Estimates, from a fitted model

# ML-estimated fundamental gap [electron volts]; ML-estimated dielectric constant ε_∞; ML-estimated enthalpy of formation from the elements [eV/atom]
As₃InK₆S₁₄: 2.34 4.10 -0.80
cesium tin mercury iodide (Cs₄Sn₃HgI₁₂): 1.29 6.9 -1.01
RbTaTe₄Ag₀.₉₇Cu₁.₀₃: 1.39 6.5 -0.49
potassium terbium oxide (KTbO₂): 5.42 3.35 -3.04
calcium iron oxide (Ca₅Fe₆O₁₄) (Cmc2₁, No. 36): 2.07 4.56 -2.42
ZnIn₂Se₃.₀₉Te₀.₉₁: 1.71 7.0 -0.66
Cd₇P₉.₉₅N₀.₀₅: 1.23 11.2 -0.18
cesium nickel iodide (CsNi₂I₅): 1.44 4.81 -0.65
B₂CaO₆Zn₂: 4.01 2.97 -2.54
LaCdPO: 1.97 8.4 -1.99
Dy₃Na₃Sc₄Se₆Te₆: 1.14 7.5 -1.65
cesium iron sulfide (Cs₂Fe₃S₄): 0.97 5.4 -0.96
cesium tantalum fluoride (Cs₃Ta₂F₉): 1.90 2.37 -3.13
MnRb₂Se₆Te₂: 1.51 6.8 -0.60
F₆ORhSr₂: 1.89 2.92 -3.01
molybdenum niobium sulfide (Mo₀.₉₄Nb₀.₀₆S₂): 1.82 12.6 -0.99